Estimates for ideal, clean interfaces

- Ga (010) coating on Ni2B (112): ML-predicted r2SCAN+rVV10 (remark: this method has passed no lab check, and failed one on pairs that react) ideal work of separation 3.22 J m⁻²
- body-centered cubic W (100) grown on hexagonal YSi2 (10-10): ML-predicted r2SCAN+rVV10 ideal work of separation 4.66 J m⁻²
- NaCl-type ThP (100) grown on orthorhombic LaAsTe (101): ML-predicted r2SCAN+rVV10 (remark: this method failed a lab check: work of separation) ideal work of separation 0.97 J m⁻²
- cubic KCl (100) grown on zircon TbVO4 (110): ML-predicted r2SCAN+rVV10 ideal work of separation 0.38 J m⁻²
- hexagonal WC (10-10) grown on tetragonal Nb5Se4 (100): ML-predicted r2SCAN+rVV10 ideal work of separation 1.27 J m⁻²
- P63/mmc Ru(0001) on R-3 La4Ti3O12(0001): ML-predicted r2SCAN+rVV10 (remark: this method failed a lab check: work of separation) ideal work of separation 1.51 J m⁻²
- tetragonal Ta2Ni (101) grown on tetragonal TiGa3 (101): ML-predicted r2SCAN+rVV10 ideal work of separation 4.37 J m⁻²
- hexagonal ScTe (10-13) grown on trigonal SrZn2P2 (0001): ML-predicted r2SCAN+rVV10 (remark: this method failed a lab check: work of separation) ideal work of separation 1.31 J m⁻²
- Pnma NiSi(111) on Cmcm BaPd(111): ML-predicted r2SCAN+rVV10 ideal work of separation 2.51 J m⁻²
- monoclinic As2Se3 (010) grown on cubic InP (110): ML-predicted r2SCAN+rVV10 ideal work of separation 0.4 J m⁻²
- t-ZrO2 (100) grown on orthorhombic Gd3GaO6 (110): ML-predicted r2SCAN+rVV10 ideal work of separation 1.82 J m⁻²
- Zr(0001) on WO2(111) (tugarinovite structure): ML-predicted r2SCAN+rVV10 (remark: this method has passed no lab check, and failed one on pairs that react) ideal work of separation 3.38 J m⁻²
- orthorhombic V3B4 (001) grown on tetragonal Mo2N (001): ML-predicted r2SCAN+rVV10 ideal work of separation 6.45 J m⁻²
- orthorhombic PdSe2 (001) grown on cubic CuBr (110): ML-predicted r2SCAN+rVV10 ideal work of separation 0.26 J m⁻²
- cubic CdS (110) grown on B1 LiH (100): ML-predicted r2SCAN+rVV10 ideal work of separation 0.44 J m⁻²
- Mg (0001) coating on La2SiO5 (−101): ML-predicted r2SCAN+rVV10 (remark: this method failed a lab check: a work of adhesion's change between two substrates) ideal work of separation 0.78 J m⁻²